Surrogate-model predictions

[ML-hybrid DFT (HSE06)] alpha-quartz SiO2 (space group P3221), B on Si's site next to Hf on Si's site (remark: shallow levels aren't counted): transition level above valence band (0/-1) = 2.1 eV
[ML-predicted hybrid DFT (HSE06)] diamond cubic Si (space group Fd-3m), interstitial Cr next to interstitial Mn: binding energy (positive if they attract) (Cr_i(+1) + Mn_i(0) → Cr_i–Mn_i(+1)) = 0.94 eV
[ML-hybrid DFT (HSE06)] alpha-Al2O3 (space group R-3c), carbon–molybdenum defect pair (C_Al–Mo_Al): binding energy (positive if they attract) (C_Al(-1) + Mo_Al(0) → C_Al–Mo_Al(-1)) = 1.64 eV
[ML-predicted hybrid DFT (HSE06)] monoclinic O2Zr (space group P21/c), indium–zinc defect pair (In_Zr–Zn_Zr): binding energy (positive if they attract) (In_Zr(-1) + Zn_Zr(0) → In_Zr–Zn_Zr(-1)) = 0.64 eV
[estimated hybrid DFT (HSE06)] MgO (space group Fm-3m), Se on O's site next to interstitial Na (remark: shallow levels aren't counted): transition level above valence band (+3/+2) = 0.42 eV
[ML-estimated hybrid DFT (HSE06)] monoclinic HfO2 (space group P21/c), Mg on Hf's site next to interstitial O: binding energy (positive if they attract) (Mg_Hf(0) + O_i(0) → Mg_Hf–O_i(0)) = 1.41 eV
[surrogate hybrid DFT (HSE06)] OZn, silver–strontium defect pair (Ag_Zn–Sr_Zn): binding energy (positive if they attract) (Ag_Zn(-1) + Sr_Zn(0) → Ag_Zn–Sr_Zn(-1)) = 0.04 eV
[ML-estimated hybrid DFT (HSE06)] 4H-CSi, boron–manganese defect pair (B_C–Mn_Si): binding energy (positive if they attract) (B_C(-1) + Mn_Si(0) → B_C–Mn_Si(-1)) = 0.23 eV
[ML-predicted hybrid DFT (HSE06)] InGaZnO4 (space group P2/m), As on In's site next to interstitial F, an ordered alloy: binding energy (positive if they attract) (As_In(0) + F_i(-1) → As_In–F_i(-1)) = 0.4 eV
[ML-hybrid DFT (HSE06)] tetragonal OSn, tellurium–vacancy pair moving on the oxygen sublattice, charge state +2: migration barrier = 1.93 eV
[ML-predicted hybrid DFT (HSE06)] C (space group Fd-3m), Si on C's site next to Te on C's site (remark: shallow levels aren't counted): transition level above valence band (+1/0) = 3.19 eV
[ML-estimated hybrid DFT (HSE06)] β-Ga2O3 (space group C2/m), carbon–nitrogen defect pair (C_O–N_O): binding energy (positive if they attract) (C_O(+4) + N_O(+1) → C_O–N_O(+5)) = 0.79 eV